* Be2 Ir2 Zn1 (space group I4/mmm), (110) surface: ML-RPBE adsorption energy of H by RPBE -0.42 eV
* Ni3 Ru1 Y3 (space group Cmcm), (010) surface: an ML model of the study of adsorption in HSE06 (starting from r2SCAN's structures) adsorption energy of CO by HSE06 -2.51 eV
* Cu3Si (space group Pm-3n), (100) surface: ML-RPBE adsorption energy of O by RPBE 0.23 eV
* B2 Si1 Ta5 (space group I4/mcm), (001) surface: an ML model of the study of adsorption in HSE06+D4 (starting from r2SCAN's structures) adsorption energy of OH by HSE06+D4 -2.48 eV